| formula | method | remark | density [g/cm³] |
|---|---|---|---|
| amorphous Zr35Ni40Cu19Si6 | ML-r2SCAN | a learned potential made the glass | 7.65 |
| Zr42B32W26 metallic glass | ML-r2SCAN | a learned potential made the glass | 9.41 |
| amorphous W67B8Co25 | ML-r2SCAN | a learned potential made the glass | 16.42 |
| a-Zr31As8Te61 | ML-r2SCAN+rVV10 | a learned potential made the glass | 5.55 |